Approximate values from a learned model for known or invented materials.

(112)-oriented C2TaU surface in I41/amd, #141 by ML-r2SCAN meta-GGA => work function 3.00 eV
(111)-oriented BaPd13 surface in Fm-3c, #226 by ML-r2SCAN meta-GGA => work function 4.19 eV